According to ML-DFT-r2SCAN, AlTeYb$_2$ in Cmcm has an E$_f$ of -1.03 eV per atom.
According to ML-DFT-r2SCAN, AgAu$_4$Cr$_2$ in Fd$\bar{3}$m has an E$_f$ of -0.07 eV per atom.